At the ML-r2SCAN level, Ag₂TiGa in Pmmn shows an elastic constant C66 of 31 GPa.